Output of a DFT surrogate for real and hypothetical materials:

Zn2TaO5H (P-31c, No. 163) | ML-r²SCAN | ZPVE: 93 meV per atom